Estimates, from a fitted model

# ML-estimated hardness [GPa]; ML-estimated linear thermal expansion coefficient [ppm/K]; ML-estimated volume per atom [Å³/atom]
BaPdP 4.0 13.9 24
Sn0.93B0.07O2 12 4.4 11.7
Al4Fe2NiPd 5.5 13.0 12.8
Mn3Si2Sn 7.9 14.4 14.1
Pt0.96Rh0.04Sb0.57Bi1.35 4.9 10.8 24
Zn0.4Ni0.6O 5.9 11.7 9.5
MnGa4Ni3 2.9 16.7 12.7
Ti0.44Zr0.56B2 23 6.3 9.5
P4NC3 5.0 19.4 17.6
Sr2LuNbO6 8 8.5 13.7
Ti2Te3 (C2/m) 2.5 15.1 25
Ta0.93Mn2.07 10 12.2 13.3
Nb0.76Fe2.24 8 10.6 12.8
Pd0.15Pt0.85Sn0.85Sb0.12Bi0.035 5.7 11.4 19.6
Zr0.9Sn1.1O4 11 3.9 11.9
Fe(IO3)2 (P21) 3.5 17.3 14.7